Estimates, from a fitted model

Columns: ML-estimated band gap [eV]; ML-estimated highest optical mode frequency [THz]
NiC2O2P2 | 1.99 54.8
Tb3CI5 | 0.84 12.1
Ag0.394Cu1.576Zn0.98Ge0.09Si0.93Se4 | 2.03 12.8
ZrMg10Nd2Se8S7 | 2.37 11.0
MnRb2Pb0.95Sn0.05S5 | 1.49 12.9
Li2.94Na0.06BO3 | 7.03 41.2
MgI1.99Cl0.01 | 5.04 7.97
EuTiBrO3 (C2/m) | 2.62 22.3
HgAg2Br4 | 2.62 5.15
K0.6Na1.4Se | 2.67 5.51
CdCo2O4 | 1.71 19.8
CuLi6Sr3Ge3Te13 | 0.92 9.98
Sm3WO6F3 (P63/m) | 3.89 25.2
Cs3RhF6 | 3.33 15.6
EuCsI3 | 2.67 3.64
Li2WSeO6 | 4.36 29.5